Rough figures, taken from calculations and perturbed at random

We ran approximate HSE06 hybrid DFT on the Si–Cl complex (Si_{Al}–Cl_{O}) in α-aluminum(III) oxide (R-3c) and found that its acceptor ionization energy (-/0) is 7.05 eV.